Estimates from a network trained on simulations for real and hypothetical materials (not simulated directly).

With ML-HSE06 with spin-orbit coupling where it matters, over all directions, we obtain for BaHfF6 (space group Fm-3m) a mean electron mass of 0.6 m_e.

With ML-RPBE, we obtain for a (001)-oriented Pt7 Sc6 Sn3 Zn4 surface (space group Immm, no. 71) an adsorption energy of N by RPBE of -0.2 eV.

With ML-r2SCAN, we obtain for a (0001)-oriented Si3 Sr1 surface (space group R$\bar{3}$m, no. 166) a surface energy of 0.5 J/m2.

Calculations on the zinc blende-type silicon carbide (110)–chromium(110) interface with ML-r²SCAN+rVV10 with HSE06 band edges yield an electron barrier of 0.5 eV.

Calculations on the Cu$_{\mathrm{i}}$ defect in O2 Ti1 (space group Pbca, no. 61) with an ML model of the study of a defect (r²SCAN, against HSE06's band edges) (remark: further charges may be stable) yield a defect's formation energy in mid-gap, under the growth that favours it of 0.4 eV.

With ML-r²SCAN with HSE06 band edges, we obtain for the N$_{\mathrm{S}}$ defect in Hg1 Mg2 S4 Zn1 (space group I$\bar{4}$2m, no. 121) (in the growth that favours it most) (remark: further charges may be stable) a formation energy with Fermi level in mid gap of 3.6 eV.

Calculations on a (010)-oriented Hf3 N8 Zr3 surface (space group Pmmn, no. 59) with ML-r2SCAN yield an ionization energy of 5.3 eV.

Calculations on the iridium oxide (110)–titanium nitride (001) interface with ML-r²SCAN+rVV10 (remark: this method failed a lab check) yield a work of separation of 3.0 J/m².